A machine-learned model estimated all of the following values to approximate the stated functional; they are not calculations or measurements. Some random noise has been added.

When a single As2PV defect in Si (remark: all defects neutral) is treated with surrogate HSE06, the total binding energy is 5.3 eV.
For the total binding energy (fully separated minus clustered, neutral charge states throughout) for the vacancy-dopant cluster ZnS3V in Ge, the surrogate HSE06 value is 7.59 eV.
Going by surrogate r2SCAN, the relaxed interfacial work of separation for Ta(110) on BeO(11-20) (wurtzite structure) with 8.2 O atoms per square nanometre where the two meet (remark: not checked against measurements) should be 0.8 J/m².
Density functional theory with surrogate r2SCAN puts the solute segregation energy (energy with the dopant at its preferred interface site less that with it in the semiconductor) for S occupying one Si site at the interface that Si(001) forms with Sb (remark: an idealized interface) at -1.6 eV.
Going by surrogate HSE06, the pairing energy (isolated neutral defects minus neutral pair, positive if bound) for the first-neighbour pair formed by a single S interstitial and the Cr_i defect in germanium should be 1.2 eV.
